Cl2PdSe6 (P-1), at 300 K | ML-r2SCAN+rVV10 | constant-volume heat capacity 1.5 MJ/(m³ K)